ML-r²SCAN predicts that CaAl4ON4 [R3m] has an energy of formation of -1.89 eV per atom. ML-r²SCAN gives the (112) surface plane of Sc7As2CN4 [I-4m2, tetragonal] a surface energy of 1.25 J/m². ML-HSE06 on a learned potential's paths gives migration of the Sr interstitial in SrGa2O4 (strontium gallium oxide) [P2_1, monoclinic] (ion charge: 2, path: the easiest) a migration barrier of 0.78 eV. ML-r²SCAN predicts that amorphous Ni0.53Co0.28B0.19 alloy (remark: a learned potential made the glass) has a formation energy of 0.00 eV/atom.